Estimates, from a fitted model

# ML-estimated out-of-plane lattice constant [Å]; ML-estimated Vickers hardness [GPa]; ML-estimated thermal conductivity k [W/(m K)]
Au$_{3}$Li$_{2}$ [I4/mmm]: 7.55 1.7 75
Cs3Be2AgCl8 [P-3m1]: 10.97 0.9 0.46
AgMgGdAs$_{2}$ [P-3m1]: 6.57 3.1 1.7
MnLiI$_{3}$ [R3m]: 13.20 0.80 0.71
K2PtC6P6 [P-31m]: 8.42 2.7 3.7
Ge2Nd2Te5 [P-3m1]: 13.03 1.6 0.74
Ti$_{2}$AlC$_{0.9}$B$_{0.1}$ [P6$_{3}$/mmc]: 15.09 5.5 36
Ti$_{4}$YTe$_{8}$ [P6$_{3}$/mmc]: 10.48 2.5 0.9